crystal  space group  case  functional  remark  result
AuP2  Pbcn  -  ML-r2SCAN  -  incompressibility 87 GPa
ordered GaSb0.25P0.75  P-43m  V_Ga^{×}, Ga-rich  ML-r2SCAN  -  formation energy 3.29 eV
WPt5Cu4(0 0 1) surface  P4/mmm  -  ML-RPBE  -  E_ads of CO (RPBE) -1.09 eV
YCu9Si2  I4_1/amd  -  ML-r2SCAN  -  plasma energy ħω_p 3.76 eV
amorphous Ca43Bi29Si28 oxide  -  -  ML-r2SCAN+rVV10  a learned potential made the glass  elastic modulus (E) 61 GPa
Tl in Ni at 700 K  -  -  ML-r2SCAN  -  ΔG_seg (bulk → GB) -0.97 eV
a-(ZrO2)0.68(HfO2)0.23(SiO2)0.09  -  -  ML-r2SCAN with HSE06's shift  a learned potential made the glass; this method failed a lab check  estimated Tauc-plot optical bandgap 5.20 eV
triclinic CaSi2O5  -  -  ML-r2SCAN  -  hole effective mass mp* 3.6 m0
zinc aluminum selenide (ZnAl2Se4)  P-42m  -  ML-r2SCAN  without LO-TO splitting  ω_max(Γ) 392 cm⁻¹
a-Ge17Si9Se26S48  -  -  ML-r2SCAN+D3  a learned potential made the glass  estimated energy gap excluding band tails 2.22 eV
Re3Cu on amorphous SiO2  -  -  ML-r2SCAN  a learned potential made the glass; this method failed a lab check  effective workfunction Φ_eff 4.15 eV
Ca5Mn2As6  Pbam  -  ML-r2SCAN+rVV10  -  incompressibility 53 GPa
a-(Nb2O5)0.389(SrO)0.5(HfO2)0.111  -  -  ML-r2SCAN+rVV10  a learned potential made the glass  elastic modulus (E) 66 GPa
Ru3Co  R-3m  -  ML-r2SCAN  -  plasma energy ħω_p 6.31 eV
a-(Ta2O5)0.71(In2O3)0.24(Bi2O3)0.05  -  -  ML-r2SCAN with HSE06's shift  a learned potential made the glass; this method failed a lab check  estimated Tauc-plot optical bandgap 4.50 eV
PbHfO3/NaSbO3 heterostructure grown on KTa0.25Nb0.75O3(001)  -  -  an ML model of a dielectric-dependent hybrid with spin–orbit coupling  this method failed a lab check  band offset CBM(NaSbO3) − CBM(PbHfO3) -1.64 eV
a-(HfO2)0.609(La2O3)0.149(WO3)0.241  -  -  ML-r2SCAN with HSE06's shift  a learned potential made the glass; this method failed a lab check  estimated Tauc-plot optical bandgap 4.34 eV
YSb2  Fddd  -  ML-r2SCAN  without LO-TO splitting  ω_max(Γ) 177 cm⁻¹
YIr  Pmma  -  ML-r2SCAN, quasi-harmonic to first order  -  r2SCAN-calculated average linear thermal expansivity at room temperature 8.7 ×10⁻⁶ K⁻¹
Y2MgSn3Ru9W15  P1  -  ML-r2SCAN  -  estimated bandgap energy 0.00 eV
Zr5Si3B(10-11) surface  P6_3/mcm  -  ML-BEEF-vdW, on RPBE's structures  -  E_ads(H) from BEEF-vdW -1.00 eV
Pd9AuSn2  P4/mmm  -  ML-r2SCAN  -  shear modulus G 43.5 GPa
a-Ge69Si8Te23  -  -  ML-r2SCAN+D3  a learned potential made the glass  estimated energy gap excluding band tails 1.17 eV
TiZr on amorphous Al2O3 with 4.5 O/nm² between them  -  -  ML-r2SCAN  a learned potential made the glass  unrelaxed interfacial separation energy per unit area 2.97 J m-2